Values estimated by a neural network for known or invented materials (not calculations)

LiAsSe2 [C2/c, monoclinic], I dopant on a Se site
functional: ML-DFT-HSE06
remark: further charges may be stable
charge-state transition level (+/0) referenced to the VBM: 1.00 eV

GeSeS [P21/c, monoclinic], F dopant on a S site
functional: ML-r2SCAN+rVV10 with HSE06 band edges
remark: further charges may be stable
charge-state transition level (+/0) referenced to the VBM: 1.28 eV

NbLuO4 [C2/c, monoclinic], missing O atom
functional: ML-DFT-HSE06
remark: further charges may be stable
charge-state transition level (+/0) referenced to the VBM: 3.88 eV

TiMg3BaN4 [Cm, monoclinic], C dopant on a N site
functional: ML-r2SCAN with HSE06 band edges
remark: further charges may be stable
charge-state transition level (+/0) referenced to the VBM: 0.57 eV